Estimated by a model fitted to DFT

formula & symmetry & system & method & result \\
\hline
4H-SiC & - & Pd_Si-Be_i complex & ML-estimated HSE06 & binding energy (attraction positive) for Pd_Si(-1) + Be_i(+2) → Pd_Si–Be_i(+1) 1.9 eV \\
HfO2 & Pca21 & Mg_Hf-O_i pair & ML-predicted HSE06 & pair binding energy for a Fermi level at the host's own trapped hole's level 0.51 eV \\
α-Al2O3 & - & N on O's site next to interstitial Mn & surrogate HSE06 & binding energy (positive if they attract) (N_O(-1) + Mn_i(0) → N_O–Mn_i(-1)) 0.33 eV \\
ZB GaAs & - & first-neighbour pair formed by the Te-on-As substitution and Co at an interstitial site & ML-HSE06 & binding energy with pair and constituents neutral -0.22 eV \\
m-ZrO2 & - & single Cd atom replacing Zr adjacent to one Ga atom in place of a host Zr atom & ML-estimated HSE06 & defect-pair binding energy for Cd_Zr(0) + Ga_Zr(-1) → Cd_Zr–Ga_Zr(-1) 0.91 eV \\